A fitted model's guesses for materials that may not exist.

ML-r²SCAN run on Sm3Sc2Cu2Pd2Pt5 in Cmcm, orthorhombic finished: elastic shear modulus = 44.2 GPa
ML-r²SCAN run on Hf2Co2Cu in Immm, orthorhombic finished: elastic shear modulus = 47.7 GPa
ML-r²SCAN+U run on Ca3Co2O7 in Pbam finished: elastic shear modulus = 73 GPa
ML-r²SCAN+rVV10 run on KTlB2Cl8 in R-3, rhombohedral finished: elastic shear modulus = 6.2 GPa